In2 Pd1 Sc1 (space group Pm, no. 6), neutral In-site vacancy (VIn), In-rich limit by ML-DFT-r2SCAN -> formation energy 1.33 eV
Al8 Bi9 Sc12 Te6 (space group I-43d, no. 220) by ML-r²SCAN+rVV10 -> shear modulus 33.2 GPa
amorphous InAsS (atomic ratio In:As:S = 5:40:55) by ML-r²SCAN+rVV10 (remark: a learned potential made the glass) -> density 3.41 g/cm³
Ba3ZnO4 (space group P4/mmm) by ML-r²SCAN and HSE06 -> static dielectric constant 38.2
In0.0625Al0.9375Sb/InP on In0.375Ga0.625As(001) by ML-HSE06 + SOC (remark: this method failed a lab check) -> electron barrier from the first layer into the second -0.45 eV
Ag1 Ir3 Si6 (space group P2_1/m, no. 11) by ML-DFT-r2SCAN -> bulk modulus 171 GPa
Cu1 Ge12 P3 Si16 (space group P1, no. 1), F in an interstitial position (F_i) by an ML model of the study of a defect (r²SCAN, against HSE06's band edges) (remark: further charges may be stable) -> defect's formation energy in mid-gap, under the growth that favours it 1.64 eV
Bi2 Nb1 Rh2 Sc1 (space group Pmn2_1, no. 31) by ML-DFT-r2SCAN -> electron effective mass 0.86 electron masses
crystalline TiV on amorphous Al2O3 with 2 O/nm² between them by ML-DFT-r2SCAN (remark: a learned potential made the glass) -> unrelaxed work of separation 3.48 J/m²
P2 Pd1 Ta1 (space group Pnma, no. 62) by ML-DFT-r2SCAN -> plasma frequency 3.07 eV
Fm-3m Ag(110) on Pnma La2TiO5(001) by ML-r²SCAN+rVV10 (remark: this method failed a lab check) -> work of separation 0.95 J/m²
TaNi3(010)/Hf2Sb2Te(01-11) [P-3m1] Schottky contact by ML-r²SCAN+rVV10 with HSE06 band edges (remark: this method failed a lab check) -> electron barrier 0.41 eV
SrSn0.25Ti0.75O3/SrHf0.5Sn0.5O3 heterojunction on La0.5Bi0.5Al0.25Sc0.75O3(001) by an ML model of a dielectric-dependent hybrid + SOC (remark: this method failed a lab check) -> electron barrier from the first layer into the second 2.51 eV
monolayer PdS2 on ZrC(100) by ML-r²SCAN+rVV10 with HSE06 band edges (remark: this method failed a lab check) -> electron barrier 0.53 eV
amorphous Ge38Se44Te18 by ML-r²SCAN+rVV10 (remark: a learned potential made the glass) -> formation energy -0.11 eV/atom
As3 Co2 Li1 O10 (space group P2_1/m, no. 11) by ML-r²SCAN+U (remark: without LO-TO splitting) -> highest zone-center phonon 951 cm⁻¹
Ni2 Pt8 Rh1 (space group C2/m, no. 12) by ML-DFT-r2SCAN -> plasma frequency 4.41 eV
amorphous SiO2/HfO2 interface modified by an oxide layer of 75 at.% Mg and 25 at.% Pb on a cation basis by ML-DFT-r2SCAN (remark: a learned potential made the glass; this method failed a lab check; the HfO2 is largely crystalline) -> threshold shift -0.549 V
As1 Cu1 K2 (space group Cmcm, no. 63), C substitutional on As (CAs) by ML-r²SCAN with HSE06 band edges (remark: further charges may be stable) -> transition level above valence band (0/-1) 1.39 eV
N2 O3 Sn3 (space group Cmcm, no. 63), (1 1 2) surface by ML-DFT-r2SCAN -> surface energy 1.24 J/m²
Mo4 O16 Si1 Ti1 (space group P2/m, no. 10), (0 0 1) surface by an ML model of the study of adsorption in HSE06 (starting from r²SCAN's structures) -> adsorption energy of H2O by HSE06 -0.76 eV
Cu(111) on MgF2(101) (rutile type) by ML-r²SCAN+rVV10 with HSE06 band edges -> electron barrier 3.37 eV
I41/amd HfSiO4(100) on C2/m Ga4GeO8(20-1) by ML-r²SCAN+rVV10 with HSE06 band edges -> valence offset (film less substrate) 0.22 eV
Ge1 O2 Si1 Sr6 (space group Pnma, no. 62) by ML-r²SCAN and r²SCAN+rVV10 -> electronic permittivity 10.5
In24 Pb10 Ti1 Zr3 (space group C2/m, no. 12) by ML-DFT-r2SCAN -> shear modulus 14.1 GPa
Ca2FeN2 (space group C2/m), at 300 K by ML-DFT-r2SCAN -> isotopically pure lattice thermal conductivity 10.0 W/(m K)
amorphous ZrZn (atomic ratio Zr:Zn = 84:16) by ML-DFT-r2SCAN (remark: a learned potential made the glass) -> formation energy 0.02 eV/atom
Fm-3m Al(100) on R-3m NaHF2(01-12) by ML-r²SCAN+rVV10 with HSE06 band edges (remark: this method failed a lab check) -> electron barrier 2.70 eV
VAlCl3 (space group Pm-3m) by ML-r²SCAN+U -> electron effective mass 0.88 electron masses
Ca (space group Im-3m), dilute Ag solute by ML-DFT-r2SCAN -> heat of solution from its element 0.12 eV
Au(001) on LaGaO3(100) (orthorhombic perovskite type) by ML-r²SCAN+rVV10 with HSE06 band edges -> electron barrier 2.49 eV
Cu1 Ge3 Pd4 Sr2 (space group P-4m2, no. 115) by ML-DFT-r2SCAN -> plasma frequency 4.63 eV